Machine-learning estimates, not calculations

Task: estimate the ML-estimated HSE06 result for the Na_i-C_Ga associate in wurtzite gallium mononitride (space group P63mc).
Answer: binding energy of the complex for (C_Ga-Na_i)^+2 from C_Ga^+1 + Na_i^+1 (energy cost of separating the pair) 0.24 eV

Q: What does ML-predicted HSE06 give for Be on Zn's site next to Si on Ga's site in InGaZnO4 (space group P2/m) (an ordered alloy)?
A: The binding energy of the complex for (Be_Zn-Si_Ga)^+2 from Be_Zn^+1 + Si_Ga^+1 (energy cost of separating the pair) is -0.18 eV.

Q: What does surrogate HSE06 give for the Hf_Zn-Cu_Zn associate in wurtzite zinc monoxide?
A: The binding energy of the complex for (Cu_Zn-Hf_Zn)^+2 from Cu_Zn^0 + Hf_Zn^+2 (energy cost of separating the pair) is 0.14 eV.

Task: estimate the ML-predicted HSE06 result for the Cl_O-C_O associate in anatase titanium(IV) oxide (space group I41/amd).
Answer: binding energy of the complex for neutral pair from neutral constituents (energy cost of separating the pair) 0.83 eV

Q: What does estimated HSE06 give for the P_Hf-Al_Hf associate in monoclinic hafnium(IV) oxide?
A: The binding energy of the complex for (Al_Hf-P_Hf)^-2 from Al_Hf^-1 + P_Hf^-1 (energy cost of separating the pair) is 0.23 eV.

Task: estimate the ML-HSE06 result for Ti on Al's site next to interstitial Cr in wurtzite AlN (space group P63mc).
Answer: binding energy of the complex for neutral pair from neutral constituents (energy cost of separating the pair) 1.04 eV

Task: estimate the ML-estimated HSE06 result for the V_O-W_Hf associate in ordered Hf0.5Zr0.5O2 (space group Pc) (long-range-ordered alloy) (remark: shallow levels aren't counted).
Answer: E_CBM - E(+1/0) 1.8 eV

Q: What does ML-predicted HSE06 give for Al on Si's site next to interstitial vanadium (V, which isn't a vacancy) in α-quartz SiO2 (space group P3221) (remark: shallow levels aren't counted)?
A: The E(-1/-2) - E_VBM is 7.68 eV.

Q: What does surrogate HSE06 give for a complex of a vanadium interstitial defect and a germanium monovacancy in rutile germanium(IV) oxide (remark: shallow levels aren't counted)?
A: The E(+1/0) - E_VBM is 1.34 eV.

Q: What does estimated r2SCAN give for vacancy-assisted diffusion of substitutional nitrogen on carbon sites in SiC (carborundum) (space group F-43m) (3C, 1- charge state)?
A: The migration barrier is 3.8 eV.

Task: estimate the surrogate HSE06 result for the Ni_i-Fe_i associate in diamond cubic elemental silicon (remark: shallow levels aren't counted).
Answer: E(+1/0) - E_VBM 0.74 eV

Task: estimate the ML-estimated HSE06 result for the Nb_Si-Hf_Si associate in β-trisilicon tetranitride (remark: shallow levels aren't counted).
Answer: E(0/-1) - E_VBM 3.91 eV

Task: estimate the estimated HSE06 result for the Te_O-N_O associate in Si2N2O (disilicon dinitride oxide) (space group Cmc21).
Answer: binding energy of the complex for EF at midgap (energy cost of separating the pair) 0.15 eV

Task: estimate the estimated HSE06 result for a complex of a vanadium substitutional on germanium and a boron substitutional on germanium in zinc-blende Si0.5Ge0.5 (space group F-43m) (long-range-ordered alloy).
Answer: binding energy of the complex for (B_Ge-vanadium_Ge)^0 from B_Ge^-1 + vanadium_Ge^+1 (energy cost of separating the pair) 0.24 eV

Task: estimate the surrogate HSE06 result for bromine diffusing interstitially in BN (boron nitride) (space group F-43m) (zinc-blende, 1- charge state).
Answer: migration barrier 2.48 eV

Task: estimate the estimated HSE06 result for vacancy-assisted diffusion of substitutional tin on gallium sites in GaSb (gallium(III) antimonide) (space group F-43m) (zinc-blende, 1- charge state).
Answer: migration barrier 1.79 eV